Estimated by a model fitted to DFT

We ran ML-r2SCAN+rVV10 on a tetragonal Cu2HgSiTe4(001)/tetragonal FeGa3(001) junction and found that its work of separation is 1.23 J/m2.

We ran ML-r2SCAN+rVV10 on P21/m TiS3(10-1) on Cc Ga2Se3(010) and found that its work of separation is 0.3 J/m2.

When Ca(111) on Ta2B(101) (CuAl2 structure) is calculated with ML-r2SCAN+rVV10 (remark: this method has passed no lab check, and failed one on pairs that react), the work of separation is 2.3 J/m2.

When a hexagonal Mg(10-11)/X1-La2SiO5(10-1) junction is calculated with ML-r2SCAN+rVV10 (remark: this method failed a lab check: work of separation), the work of separation is 0.93 J/m2.

When a fcc Ag(111)/D03 LaMg3(110) junction is calculated with ML-r2SCAN+rVV10, the work of separation is 2.01 J/m2.

When a NaCl-type ThGe(100)/cubic C(111) junction is calculated with ML-r2SCAN+rVV10 (remark: this method failed a lab check: work of separation), the work of separation is 3.88 J/m2.

We ran ML-r2SCAN+rVV10 on a tetragonal AlGaAs2(001) [zincblende (100)]/orthorhombic LaAsTe(001) junction and found that its work of separation is 0.85 J/m2.

We ran ML-r2SCAN+rVV10 on a cubic LaSe(100)/hexagonal MgB2(10-11) junction and found that its work of separation is 1.31 J/m2.

We ran ML-r2SCAN+rVV10 on Sb(0001) on Ta3N5(110) (pseudobrookite structure) (remark: this method failed its lab check) and found that its work of separation is 0.48 J/m2.

We ran ML-r2SCAN+rVV10 on a fcc Rh(110)/cubic CuCl(110) junction (remark: this method failed a lab check: work of separation) and found that its work of separation is 1.86 J/m2.

We ran ML-r2SCAN+rVV10 on a hexagonal PtSn(10-10)/tetragonal BaHfN2(001) junction (remark: this method failed a lab check: work of separation) and found that its work of separation is 1.34 J/m2.

We ran ML-r2SCAN+rVV10 on a hexagonal Tm(0001)/hexagonal Ta2GaC(0001) junction and found that its work of separation is 3.77 J/m2.